Output of a DFT surrogate for real and hypothetical materials (not first-principles results):

Crystal; Space group; Method; Remark; Maximum zone-center phonon frequency (no LO-TO splitting) [cm⁻¹]
Ba2GaVO6; Fm-3m; ML-DFT (r2SCAN); without LO-TO splitting; 725
Pr2SmH3S3; P-1; ML-DFT (r2SCAN); without LO-TO splitting; 1188
SnTiO4; P1; ML-DFT (r2SCAN); without LO-TO splitting; 791
HgIn3AsSe4; R3m; ML-r2SCAN+rVV10; without LO-TO splitting; 233
Mn3Ca2F8; C2/m; ML-r2SCAN+U+rVV10; without LO-TO splitting; 407
BaSr2GaO4F; P2_1/c; ML-DFT (r2SCAN); without LO-TO splitting; 670
KHfPdPb2F11; Pnna; ML-DFT (r2SCAN); without LO-TO splitting; 563
Pb7MgZr8O24; P1; ML-B3LYP; without LO-TO splitting; 787
Ag2Zn3F8; Cmce; ML-DFT (r2SCAN); without LO-TO splitting; 468
Ti3SnO7; P2_1; ML-DFT (r2SCAN); without LO-TO splitting; 815
Al4Se3Te; P6_3mc; ML-r2SCAN+rVV10; without LO-TO splitting; 468
Ca3RhN3; P6_3/m; ML-DFT (r2SCAN); without LO-TO splitting; 669
TlCu3O2; P-3m1; ML-r2SCAN+U; without LO-TO splitting; 661
Sr2SnSe3; C2/c; ML-DFT (r2SCAN); without LO-TO splitting; 163
WBi3; P21/m; ML-r2SCAN+rVV10; without LO-TO splitting; 224
Zn4SeS3; P-43m; ML-r2SCAN+rVV10; without LO-TO splitting; 311
Zn3Cu4PdF25; Imma; ML-DFT (r2SCAN); without LO-TO splitting; 661
SrZnPBr; P4/nmm; ML-DFT (r2SCAN); without LO-TO splitting; 302
CuFeO4; I41md; ML-PBEsol+U; without LO-TO splitting; 707
RaHgTeSe; R3m; ML-r2SCAN+rVV10; without LO-TO splitting; 164
RbLiSn2Br3Cl3; R3; ML-r2SCAN+rVV10; without LO-TO splitting; 302
Nb3Ga2; P4/mbm; ML-DFT (r2SCAN); without LO-TO splitting; 315
Ba3CaAl8O16; P-31m; ML-DFT (r2SCAN); without LO-TO splitting; 953
AlSi; Pm-3m; ML-DFT (r2SCAN); without LO-TO splitting; 297